Surrogate-model predictions

AlN (P63mc), Cd migration by the vacancy mechanism, wurtzite, on Al's site, paired with a vacancy of Al, charge -4 | ML-DFT (r2SCAN) | migration barrier: 2.4 eV
CdTe (cadmium telluride) (F-43m), vanadium interstitial migration, zinc-blende, singly positive | ML-predicted DFT (r2SCAN) | migration barrier: 0.74 eV
HfO₂ (hafnium oxide) (Pca2₁), Fe interstitial migration, polar orthorhombic, triply positive | ML-DFT (r2SCAN) | migration barrier: 2.84 eV
Y₂O₃ (yttrium oxide) (Ia-3), migration of the Sr_Y–V_Y pair, bixbyite, net charge -4 | surrogate hybrid DFT (HSE06) | migration barrier: 2.64 eV